# Predictions of a model fitted to DFT for real and hypothetical materials (not calculations)

We ran an ML model of the study of a defect (r2SCAN+rVV10, against HSE06's band edges) on P on Se's site in AgCuInGaSe4 (I-4) (remark: further charges may be stable) and found that its ΔH<sub>f</sub> of the defect at E<sub>F</sub> = E<sub>VBM</sub> + E<sub>g</sub>/2 in its most favorable growth limit is 0.96 eV.

We ran ML-DFT-r2SCAN on a single indium impurity atom in β-Ca and found that its heat of solution ΔH<sub>sol</sub> from the pure element is -0.72 eV.

We ran ML-DFT-r2SCAN on the (111) surface of Fe3Ir (Pm-3m) and found that its work function Φ is 5.00 eV.

We ran ML-DFT-r2SCAN on orthorhombic SnGeSi<sub>2</sub> (I2<sub>1</sub>2<sub>1</sub>2<sub>1</sub>) and found that its shear modulus is 51 GPa.

We ran ML-HSE06+SOC on the Al<sub>0.5</sub>Ga<sub>0.5</sub>As<sub>0.9375</sub>P<sub>0.0625</sub>/gallium antimonide heterojunction on AlP<sub>0.5625</sub>Sb<sub>0.4375</sub>(001) (remark: this method failed a lab check) and found that its valence band lineup (first layer measured from the second layer) is -1.17 eV.

When Rb3WF8 (Cmc21) is calculated with ML-r2SCAN+U+rVV10, the electron effective mass is 11.7 m_0.

We ran ML-DFT-r2SCAN on a neutral missing tin atom (VSn) in tetragonal ZrSnTe (P4/nmm) (tin-rich environment) and found that its ΔE<sub>f</sub> is 1.16 eV.

We ran ML-r2SCAN+rVV10 with HSE06 band edges on cobalt disilicide (110)/single-layer germanium selenide (remark: this method failed a lab check) and found that its Schottky barrier to the conduction band is 1.11 eV.

We ran ML-RPBE on a (010)-oriented orthorhombic Th<sub>2</sub>GeSi<sub>3</sub> surface (Imm2) and found that its ΔE_N (RPBE) is -0.64 eV.

When monoclinic Ca<sub>2</sub>Mg<sub>3</sub>TaCrN<sub>7</sub> (P2<sub>1</sub>) is calculated with ML-DFT-HSE06, the estimated E<sub>gap</sub> is 2.91 eV.

When RbSbS3 (P-1) is calculated with ML-DFT-r2SCAN, the isotopically pure average lattice thermal conductivity at 300 K (r2SCAN, BTE) is 0.49 W m-1 K-1.

When melt-quenched amorphous Si<sub>36.1</sub>Ta<sub>1.5</sub>O<sub>35.6</sub>N<sub>26.9</sub> is calculated with ML-r2SCAN+rVV10 (remark: a learned potential made the glass), the Young's modulus (Y) is 145 GPa.

When orthorhombic K<sub>4</sub>SiSe<sub>2</sub>S<sub>2</sub> (P2<sub>1</sub>2<sub>1</sub>2) is calculated with ML-r2SCAN+rVV10, the ΔH<sub>f</sub> is -1.31 eV per atom.

When substitutional tungsten on the arsenic site (WAs) in triclinic As<sub>2</sub>S<sub>3</sub> (P-1) is calculated with ML-r2SCAN+rVV10 with HSE06 band edges (remark: further charges may be stable), the ε(-/0) − E<sub>v</sub> is 1.84 eV.

We ran ML-DFT-HSE06 on Y2Ni13P10 (I4mm) and found that its estimated E<sub>gap</sub> is 0.00 eV.

We ran ML-DFT-r2SCAN on monoclinic Na<sub>3</sub>Bi<sub>9</sub>S<sub>5</sub>O<sub>10</sub> (C2/m) and found that its ε<sub>elec</sub> from r2SCAN is 7.51.